Predictions of a model fitted to DFT

ML-r2SCAN+U shifted to the HSE06 gap run on monoclinic SrCoPoS₅ (C2/c) finished: direct absorption edge (α = 10 μm⁻¹) = 1.3 eV
ML-r2SCAN shifted to the HSE06 gap + spin-orbit coupling run on Ag5YTe4 (P4mm) finished: direct absorption edge (α = 10 μm⁻¹) = 2.0 eV
ML-r2SCAN+rVV10 shifted to the HSE06 gap run on Rb5AuF4 (C2) finished: direct absorption edge (α = 10 μm⁻¹) = 4.0 eV
ML-r2SCAN shifted to the HSE06 gap run on monoclinic Ca₃RbNiO₆ (C2/c) finished: direct absorption edge (α = 10 μm⁻¹) = 2.2 eV
ML-r2SCAN+rVV10 shifted to the HSE06 gap run on monoclinic Cd₂BiTe₃ (P2₁/m) finished: direct absorption edge (α = 10 μm⁻¹) = 1.7 eV
ML-r2SCAN+U+rVV10 shifted to the HSE06 gap run on Ti3V2NiMoO13 (Cc) finished: direct absorption edge (α = 10 μm⁻¹) = 2.2 eV
ML-r2SCAN+U shifted to the HSE06 gap run on KPO2F2 (Pnma) finished: direct absorption edge (α = 10 μm⁻¹) = 9.3 eV
ML-r2SCAN+rVV10 shifted to the HSE06 gap run on KTl3In2I6 (C2/m) finished: direct absorption edge (α = 10 μm⁻¹) = 3.2 eV
ML-r2SCAN shifted to the HSE06 gap run on orthorhombic PbAsF₅ (Pbcm) finished: direct absorption edge (α = 10 μm⁻¹) = 6.6 eV
ML-r2SCAN+rVV10 shifted to the HSE06 gap run on monoclinic Rb₂SrBeCl₆ (P2₁/c) finished: direct absorption edge (α = 10 μm⁻¹) = 7.6 eV
ML-r2SCAN shifted to the HSE06 gap run on trigonal Rb₂ReH₇Pb₇F₂₈ (P3m1) finished: direct absorption edge (α = 10 μm⁻¹) = 6.3 eV
ML-r2SCAN shifted to the HSE06 gap run on orthorhombic CsFeH₂ (Cmcm) finished: direct absorption edge (α = 10 μm⁻¹) = 1.8 eV
ML-r2SCAN+U shifted to the HSE06 gap run on orthorhombic CdHf₂O₅ (Pmmn) finished: direct absorption edge (α = 10 μm⁻¹) = 5.6 eV
ML-r2SCAN shifted to the HSE06 gap run on double perovskite Sr₂GdNbO₆ finished: direct absorption edge (α = 10 μm⁻¹) = 5.2 eV
ML-r2SCAN+U shifted to the HSE06 gap run on SrZr2O5 (Pmmn) finished: direct absorption edge (α = 10 μm⁻¹) = 6.2 eV
ML-r2SCAN shifted to the HSE06 gap run on orthorhombic RbSr(BH₄)₃ (Pna2₁) finished: direct absorption edge (α = 10 μm⁻¹) = 7.7 eV